According to ML-r²SCAN, In2Zn (Cmcm) has a formation energy of 0.05 eV/atom.
According to ML-r2SCAN+U, Be2BiGa3O8 (#40) has a mean electron effective mass of 0.96 m_e.
According to ML-r²SCAN, the (0001) surface of HoPt2 (P6/mmm) has a work function of 3.94 eV.
At the ML-r²SCAN level, a-(P2O5)0.923(PbO)0.077 (remark: a learned potential made the glass) shows a static dielectric constant of 5.80.
According to ML-PBEsol with spin–orbit coupling, OsSn2 (#164) has a phonon-limited resistivity at 300 K of 29.8 μΩ cm.
According to ML-HSE06 with spin–orbit coupling, the interface of Al0.4375Ga0.5625As with Al0.1875Ga0.8125As0.75P0.25, pseudomorphic on GaAs(001) (remark: this method failed a lab check) has a hole barrier from the first layer into the second of -0.07 eV.
At the ML-r2SCAN+rVV10 level, CsTlSn2S3 (#5) shows a hole mass of 0.88 m_e.
At the ML-HSE level, the (1 0 0) facet of KNaSiO3 (#15) (from the bulk band edges) shows an ionization energy of 5.02 eV.